Estimates, from a fitted model

For each compound: ML-estimated band gap [eV]; ML-estimated formation enthalpy [eV/atom]; ML-estimated Debye temperature Θ_D [K]; ML-estimated thermal conductivity k [W/(m K)]; ML-estimated atomic volume [Å³]
Zn(BiSe2)2 0.79 -0.45 180 0.78 27.1
SnP2O6 5.13 -2.2 340 2.64 13.93
cesium mercury tin telluride Cs2HgSn3Te8 1.14 -0.48 120 0.362 39.4
cadmium gallium silver selenide CdGaAgSe3 (C2/m, monoclinic) 1.71 -0.58 190 0.72 25.6
lithium cadmium bismuth chloride Li4CdBi2Cl12 3.53 -1.5 190 0.51 24.0
potassium scandium telluride KScTe2 1.67 -1.4 210 1.91 32.0
PbBi0.83Sb1.17Te4 0.20 -0.21 160 0.91 32.6
Li14Mn2O9 4.26 -2.1 710 5.4 9.09
CaTe0.36S0.64 3.78 -2.3 330 4.97 26.2
La2Ga0.3201In0.0099SbS5 1.87 -1.7 260 0.93 24.2
Ge3Ir2 0.59 -0.35 260 9.4 16.11
lutetium iron cobalt oxide LuFe0.9Co0.1O3 (P6_3cm, hexagonal) 1.90 -2.8 440 5.5 11.84
Mg0.99Al0.01O 7.82 -3.1 950 38.3 9.25
SiCl 2.47 -0.8 230 3.81 25.7
manganese iron aluminum oxide Mn0.2Fe0.8Al2O4 3.34 -3.0 700 6.8 9.74
CaSH2O5 7.74 -2.0 410 1.90 10.88
Ge0.99Cr0.01Te (R3m, rhombohedral) 0.66 -0.23 210 1.81 27.3
InAs0.42P0.58 0.93 -0.34 270 16.9 26.4
Y4Te3S4 1.55 -1.9 240 2.48 27.1
potassium zinc oxide K2ZnO2 3.73 -1.6 310 2.47 17.80
cesium cadmium phosphide CsCdP 1.08 -0.46 190 1.84 30.2
CrCu0.72H8.28Br3N3 2.23 -0.57 240 1.38 13.01
Bi1.73Sb0.27Te2S 0.26 -0.21 170 0.75 31.1
CdPrO2 2.52 -2.6 310 2.35 15.77